Machine-learning estimates, not calculations

[surrogate r²SCAN+rVV10] Pm-3n Mo3Si(110) on Pm-3m ScPt3(110): work of separation = 5.4 J/m^2
[surrogate r²SCAN+rVV10] Ba (110) deposited on β-silicon nitride-structured Si3N4 (10−10) (remark: this method failed its lab check): work of separation = 1.4 J/m^2
[surrogate r²SCAN+rVV10] Pm-3m HfRu(100) on Pnma NiSi(001): work of separation = 4.5 J/m^2
[surrogate r²SCAN+rVV10] Pm-3m Mg3NF3 (100) with a Fm-3m KBr (100) overlayer: work of separation = 0.3 J/m^2
[surrogate r²SCAN+rVV10] Sb (0001) deposited on Cu2O (111) (remark: this method failed a lab check: a work of adhesion's change between two substrates): work of separation = 0.9 J/m^2
[surrogate r²SCAN+rVV10] Pm-3m ErMg (111) with a Pm-3m MgAu (111) overlayer: work of separation = 2.7 J/m^2
[surrogate r²SCAN+rVV10] Fm-3m Au(100) on Fm-3m LaS(100): work of separation = 2.2 J/m^2
[surrogate r²SCAN+rVV10] Li (110) deposited on rutile-structured GeO2 (101) (remark: this method failed a lab check: a work of adhesion's change between two substrates): work of separation = 3.5 J/m^2
[surrogate r²SCAN+rVV10] P6_3/mmc K3Bi (0001) with a Cmc2_1 ZrGeTe4 (010) overlayer: work of separation = 0.5 J/m^2
[surrogate r²SCAN+rVV10] Y(0001) on TiN(001) (rock salt structure) (remark: this method has passed no lab check, and failed one on pairs that react): work of separation = 2.2 J/m^2
[surrogate r²SCAN+rVV10] P2_13 PtAl (100) with a C2/m TaAs2 (20-1) overlayer: work of separation = 2 J/m^2
[surrogate r²SCAN+rVV10] I4/mcm Ta2B (001) with a Pm-3m ScPd3 (110) overlayer: work of separation = 4.4 J/m^2
[surrogate r²SCAN+rVV10] R-3m LiPb (11-20) with a Fd-3m ScNi2 (100) overlayer: work of separation = 1.9 J/m^2
[surrogate r²SCAN+rVV10] Cu3Au (111) deposited on Mo-terminated Mo2B (001) (remark: this method has passed no lab check, and failed one on pairs that react): work of separation = 3.9 J/m^2
[surrogate r²SCAN+rVV10] Pm-3m SrTl(110) on I-42d CuInS2(101) (remark: this method failed a lab check: work of separation): work of separation = 1.6 J/m^2
[surrogate r²SCAN+rVV10] Fm-3m Co2MnGa(110) on Pm-3m LaPd3(111): work of separation = 3.1 J/m^2